| compound | symmetry | method | mean sound speed [km/s] |
|---|---|---|---|
| intermetallic Y3CrLu7 | Cmcm, orthorhombic | ML-r²SCAN | 2.1 |
| intermetallic ZrBi2 | I4/mmm, tetragonal | ML-r²SCAN+rVV10 | 2.0 |
| Li2EuGeO4 | I-42m | ML-r²SCAN | 3.5 |
| gadolinium platinum oxide GdPt2O4 | I41/a, tetragonal | ML-r²SCAN | 2.6 |
| intermetallic V2FePd3 | P4/mmm, tetragonal | ML-r²SCAN | 3.3 |
| calcium niobium oxide CaNb3O6 | Immm, orthorhombic | ML-r²SCAN | 4.7 |
| scandium nickel antimonide ScNi2Sb2 | Aem2, orthorhombic | ML-r²SCAN | 2.7 |
| Nb7O12F9 | R3, rhombohedral | ML-r²SCAN+rVV10 | 4.0 |